These calculated values have been blurred a little, so none is exact

1. BN in F-43m, Be on B's site next to a vacancy of N: approximate HSE06 hybrid DFT (remark: v_N can rearrange into a lower defect) binding energy (positive if they attract) (Be_B(-1) + v_N(+3) → Be_B–v_N(+2)) 2.47 eV
2. cubic Y2O3, Hf_Y-V_O pair: approximate HSE06 hybrid DFT binding energy (positive if they attract) (between neutral defects) 0.25 eV
3. monoclinic HfO2 in P21/c, #14, Ba_Hf-W_Hf pair: approximate HSE06 hybrid DFT binding energy (positive if they attract) (Ba_Hf(-2) + W_Hf(+2) → Ba_Hf–W_Hf(0)) 1.32 eV
4. molybdenite (MoS2) in P63/mmc, #194, C_S-P_S pair: approximate HSE06 hybrid DFT (remark: C_S–P_S(-2) has its parts in two layers; C_S–P_S(-3) has its parts in two layers; at or just beyond a band edge in HSE06) transition level above valence band (-2/-3) 1.46 eV
5. alpha-Al2O3 in R-3c, F on O's site next to Zn on Al's site: approximate HSE06 hybrid DFT binding energy (positive if they attract) (Fermi level at the conduction band's bottom) 0.77 eV
6. zinc-blende Si0.5Ge0.5 in F-43m, #216, B_Ge-V_Si pair, an ordered alloy: approximate HSE06 hybrid DFT transition level above valence band (-1/-2) 1.18 eV
7. MgO, N_O-Sc_Mg pair: approximate HSE06 hybrid DFT binding energy (positive if they attract) (N_O(0) + Sc_Mg(+1) → N_O–Sc_Mg(+1)) 0.31 eV
8. ZrO2 in P21/c, Ta migration by the interstitial mechanism, monoclinic, charge +2, unpaired electrons: 1: approximate r2SCAN meta-GGA migration barrier (along [1 0 1]) 2.73 eV
9. ordered Hf0.5Zr0.5O2 in Pc, #7, F_O-Ti_Hf pair, an ordered alloy: approximate HSE06 hybrid DFT binding energy (positive if they attract) (F_O(+1) + Ti_Hf(-1) → F_O–Ti_Hf(0)) 0.48 eV
10. TiC in Fm-3m, Re migration by the vacancy mechanism, rock-salt, on Ti's site, paired with a vacancy of Ti: approximate r2SCAN meta-GGA (remark: The search reached its limit of time before it had tried every likely hop, so a lower path is likelier than usual; The C atoms round a vacancy of Ti can bond to each other in many ways, of which a search meets only some) migration barrier (in all three dimensions) 4.41 eV
11. GaAs, Mo_i diffusion, q = +2, unpaired electrons: 2: approximate HSE06 hybrid DFT (remark: If the spin changes on the way, to 4 unpaired electrons, the barrier in r2SCAN could be as low as 1.17 eV; If the spin changes on the way, to 4 unpaired electrons, the barrier in HSE06 could be as low as 1.20 eV) migration barrier (in all three dimensions) 1.32 eV
12. wurtzite AlN in P63mc, Ga on Al's site next to Y on Al's site: approximate HSE06 hybrid DFT binding energy (positive if they attract) (Fermi level at the conduction band's bottom) -0.06 eV
13. ZnO, Li_Zn-V_Zn pair: approximate HSE06 hybrid DFT (remark: Li_Zn–v_Zn(+1) can rearrange into a lower defect) transition level above valence band (+1/0) 0.34 eV
14. β-Ga2O3, Fe_Ga-S_O pair: approximate HSE06 hybrid DFT (remark: Fe_Ga–S_O(+5) may not be converged; the host may rearrange around Fe_Ga–S_O(+5); S_O(+4) may not be converged; the host may rearrange around S_O(+4)) binding energy (positive if they attract) (Fe_Ga(+1) + S_O(+4) → Fe_Ga–S_O(+5)) 0.23 eV
15. cubic Sc2O3, Si_Sc-Zr_Sc pair: approximate HSE06 hybrid DFT binding energy (positive if they attract) (Fermi level at the conduction band's bottom) 0.02 eV
16. ZnSe, V_Se-mediated S_Se diffusion, q = +2: approximate HSE06 hybrid DFT migration barrier (in all three dimensions) 1.38 eV